Machine-learning estimates, not calculations

We ran ML-estimated HSE06 on a complex of Na on the Si site and Sb on the Si site in low quartz (SiO2) (remark: shallow levels aren't counted) and found that its transition level above valence band (-2/-3) is 7.23 eV.
When substitutional S on the O site paired with the Cu_i defect at nearest-neighbour distance in bixbyite Sc2O3 is calculated with surrogate HSE06 (remark: shallow levels aren't counted), the +1/-1 level relative to the VBM is 4.96 eV.